Rough figures, taken from calculations and perturbed at random

- monoclinic HfO2, complex of Ta substituting for Hf and Al on the Hf sublattice at nearest-neighbour separation: approximate HSE06 transition level for 0/-1 relative to the VBM 4.42 eV
- 4H-SiC, substitutional Al on the Si sublattice diffusing with a Si vacancy [-1], unpaired electrons: 2: approximate r2SCAN diffusion barrier (within the (0 0 1) plane) 4.78 eV